# A fitted model's guesses for known or invented materials (not calculations)

Sc<sub>4</sub>GaAsSe<sub>2</sub> (P2/m) | ML-r2SCAN meta-GGA | plasma frequency: 2.6 eV
Ir-Al compound IrAl<sub>5</sub> (I4/mcm) | ML-r2SCAN, from the Fermi surface | mean plasma frequency: 2.8 eV